Estimated by a model fitted to DFT

ordered zincblende GaInAs2, diffusion of interstitial manganese, q=0
functional: ML-predicted r2SCAN
migration barrier: 0.3 eV

monoclinic zirconium(IV) oxide, V_{O}-mediated Se_{O} diffusion, q=0
functional: ML-predicted r2SCAN
migration barrier: 2.78 eV

C54 titanium disilicide, V_{Ti}-mediated Se_{Ti} diffusion
functional: ML-r2SCAN
migration barrier: 3.98 eV

diamond-cubic carbon, diffusion of interstitial boron, q=-2
functional: estimated r2SCAN
migration barrier: 2.67 eV

4H-carborundum, diffusion of interstitial tin, q=+4
functional: ML-r2SCAN
migration barrier: 3.59 eV

ordered crystalline indium gallium zinc oxide, diffusion of interstitial calcium, q=+2
functional: ML-predicted r2SCAN
migration barrier: 1.16 eV

corundum aluminum(III) oxide, V_{O}-mediated As_{O} diffusion, q=+1
functional: ML-r2SCAN
migration barrier: 2.88 eV

tetragonal tin(II) oxide, diffusion of interstitial beryllium, q=+2
functional: ML-estimated r2SCAN
migration barrier: 0.78 eV

orthorhombic yttrium(III) fluoride, V_{F}-mediated S_{F} diffusion, q=-2
functional: ML-r2SCAN
migration barrier: 2.11 eV

gallium monophosphide (GaP), diffusion of interstitial zirconium, q=+1
functional: surrogate HSE06
migration barrier: 1.99 eV

rocksalt tantalum(IV) carbide, V_{Ta}-mediated F_{Ta} diffusion
functional: ML-predicted r2SCAN
migration barrier: 4.72 eV

zinc telluride (ZnTe), diffusion of interstitial yttrium, q=+3
functional: estimated HSE06
migration barrier: 1.34 eV

gallium monoarsenide (GaAs), V_{Ga}-mediated Fe_{Ga} diffusion, q=-5
functional: surrogate r2SCAN
migration barrier: 1.85 eV

wurtzite beryllium monoxide, diffusion of interstitial ruthenium, q=+2
functional: ML-predicted r2SCAN
migration barrier: 2.16 eV

rhombohedral yttrium oxide fluoride, diffusion of interstitial bromine, q=+3
functional: estimated r2SCAN
migration barrier: 1.82 eV

rutile germanium(IV) oxide, diffusion of interstitial nitrogen, q=+2
functional: estimated r2SCAN
migration barrier: 1.19 eV